Compound, Space group, Case, Functional, Remark, Result
orthorhombic IrIn4Mg3Ca8, Pmmn, -, ML-r²SCAN, -, unscreened plasma energy of free electrons 2.35 eV
cubic SnZrSr2O6, Fm-3m, -, ML-r²SCAN, -, widest phonon gap 153 cm-1
"P21/c MoO2(100) on Pca21 SnO2(210), fit 2", -, -, ML-r2SCAN+rVV10, -, shortest distance across 1.96 Å
cubic InIrGaHf, F-43m, -, ML-r²SCAN, -, interband ε2 (0.5 eV) 6.0
monoclinic GeO2F, Cc, -, ML-r²SCAN, -, vibrational free energy (50 K) 74.5 meV/atom
orthorhombic Mg2SmGe3, Cmcm, -, ML-r²SCAN, "probably metallic, and in good metals electrons carry most of the heat", minimum lattice thermal conductivity 0.707 W/(m K)
orthorhombic diantimony tritelluride, Pnma, "interstitial Sb (Sb_i), at the chemical potential limit most favorable to the defect", ML-r2SCAN+rVV10 with HSE06 band edges, further charges may be stable, formation energy with Fermi level at valence band top (charge +2) 0.82 eV
Fe2Ag3B, P21/m, -, ML-r²SCAN, -, permittivity at 633 nm (ε1) -6.9
triclinic ordered Rb1.5Na1.5Si0.5Ge3.5, P-1, -, ML-r2SCAN shifted to the HSE06 gap, -, refractive index at 589 nm 3.95
orthorhombic GaW2Zr, Pmma, -, ML-r²SCAN, -, mean interband ε2 from 800 to 2500 nm 34.5
Sr2MgPd4Al3, Cmmm, -, ML-r²SCAN, -, transverse sound speed 2.01 km/s
Al0.4375In0.5625As/Ga0.125In0.875As heterojunction grown on AlAs(001), -, -, ML-HSE06 with spin–orbit coupling, -, predicted first layer's gap 1.36 eV
tetragonal Ga3ZnLa4, I4/mmm, -, ML-r²SCAN, -, interband ε2 (0.5 eV) 23.9
rhombohedral ordered Cd0.8Zn0.2Te, R3m, "(11-20) slab, from the bulk band edges", ML-r2SCAN+rVV10, -, electron affinity 4.28 eV
VPtAl, P-62m, -, ML-r²SCAN, -, elastic constant (C12) 121 GPa
tetragonal Sr2Ba2N2O, I4/mmm, -, ML-r2SCAN+rVV10, -, zero point energy 32.9 meV/atom